Machine-learned estimates follow: all values approximate what the named method would give, and none is a calculation or measurement. Some random noise has been added.

If ML-estimated r2SCAN+rVV10 is used for Cu(111) bonded to B-terminated ZrB2(0001) (aluminium diboride structure) with sulfur at a dose of 9.9e14 cm^-2 in between (remark: this method has passed no lab check, and failed one on pairs that react), the resulting interfacial work of separation (both surfaces relaxed, impurity retained by the one that binds it more strongly) is 0.93 J/m2.
With ML-estimated r2SCAN+rVV10, the work of separation for Co(0001) deposited over nitrogen at an areal density of 9.2 nm^-2 on BaO(001) (rock salt structure) (remark: this method failed a lab check: a work of adhesion's change between two substrates) is about 1.03 J/m2.
ML-estimated r²SCAN | a film of Pt(111) on Ga2O3(100) (β-gallia structure) with 2.8 manganese atoms per square nanometre at the interface (remark: not checked against measurements) | film-substrate work of separation (including relaxation, with the impurity remaining on the surface where it is more stable) | about 0.9 J/m2
Property: relaxed adhesion energy (work per area to split the interface, minimized over which surface keeps the impurity); system: RuAl(110) on MoB(112) (α-MoB structure) with boron at 2.6 atoms per nm² between them (remark: not checked against measurements); ML-estimated r²SCAN value: 3.92 J/m2.
Result for the Ti(0001)/ZnF2(100) (rutile structure) interface after the addition of 0.20 ML of sulfur (remark: this method has passed no lab check, and failed one on pairs that react), ML-estimated r2SCAN+rVV10 level, work of separation: 2.7 J/m2.
What does ML-estimated r2SCAN+rVV10 give for the relaxed work of separation (impurity left on the energetically preferred surface) of the La(111)/Ti2N(101) (anti-rutile structure) interface with boron at 1.22 monolayer coverage (remark: this method has passed no lab check, and failed one on pairs that react)? about 3.3 J/m2.
